{"compound": "SrSnO3/LaScO3 heterojunction on a (001) PrScO3 substrate", "method": "an ML model of a dielectric-dependent hybrid + SOC", "remark": "this method failed a lab check", "conduction band lineup (LaScO3 measured from SrSnO3) [eV]": 2.52}
{"compound": "LaGa0.25Y0.75O3/LaScO3 heterojunction on a (001) SrHfO3 substrate", "method": "an ML model of a dielectric-dependent hybrid + SOC", "remark": "this method failed a lab check", "conduction band lineup (LaScO3 measured from LaGa0.25Y0.75O3) [eV]": -0.29}
{"compound": "La0.5Y0.5Al0.5In0.5O3/BiAlO3 heterojunction on a (001) LSAT substrate", "method": "an ML model of a dielectric-dependent hybrid + SOC", "remark": "this method failed a lab check", "conduction band lineup (BiAlO3 measured from La0.5Y0.5Al0.5In0.5O3) [eV]": -2.75}
{"compound": "LaScO3/YInO3 heterojunction on a (001) KTaO3 substrate", "method": "an ML model of a dielectric-dependent hybrid + SOC", "remark": "this method failed a lab check", "conduction band lineup (YInO3 measured from LaScO3) [eV]": -1.30}